ML-r2SCAN+U and HSE06 gives Ba2FeTaO6 (barium iron tantalate) in P2_1/c an electronic permittivity of 4.79.
ML-HSE06 + spin-orbit coupling predicts that ZnO/In0.3125Al0.625Ga0.0625N on GaN(0001) (remark: this method failed a lab check) has a hole barrier from the first layer into the second of 0.10 eV.
ML-DFT (r2SCAN) predicts that Sn5C in Pc has a plasma frequency of 3.17 eV.
ML-r2SCAN+rVV10 with HSE06 band edges gives the hexagonal palladium silicide (10-10)/α-CdP2(010) contact (remark: this method failed a lab check) an electron barrier of 1.30 eV.
ML-DFT (r2SCAN) predicts that rubidium scandium titanium oxide (Rb4Sc2Ti6O17) in Cc has a bulk modulus of 93 GPa.
ML-r2SCAN+rVV10 predicts that a film of calcium(111) on yttrium oxyfluoride (0001) (remark: this method failed a lab check) has a work of separation of 0.48 J/m².
ML-DFT (r2SCAN) predicts that B7N7Ni2Ta3Ti3 in Pmmm has a shear modulus of 192 GPa.
ML-DFT (r2SCAN) predicts that the (001) surface of Pd5In2 in C2/c has an adsorption energy of CO by r2SCAN of -1.63 eV.
ML-r2SCAN+rVV10 predicts that As2Ca3Sb in P-3m1 has an energy of formation of -1.23 eV/atom.
ML-r2SCAN+U and HSE06 predicts that magnesium manganese titanium oxide (MgMn3TiO8) in P-1 has an electronic permittivity of 4.69.
ML-DFT (r2SCAN) gives the (116) surface plane of Gd2Zn intermetallic in I4/mmm a work function of 3.21 eV.
ML-r2SCAN+U predicts that Ca3Mn2O14Si4 in C2/c has a hole mass of 11.5 m_e.
ML-DFT (r2SCAN) predicts that cobalt dissolved at low concentration in alpha-aluminum has a heat of solution from its element of -0.71 eV.
ML-DFT (r2SCAN) gives yttrium ruthenium telluride (Y5Ru4Te5) in P4/n (remark: without LO-TO splitting) a top optical phonon of 219 cm-1.
an ML model of an optimally tuned hybrid with spin-orbit coupling gives Bi2Ge4O11 in C2/c an estimated band gap of 5.54 eV.
ML-r2SCAN+rVV10 gives a fcc aluminum(100)/orthorhombic InSbS3(001) junction (remark: this method failed a lab check) a work of separation of 0.69 J/m².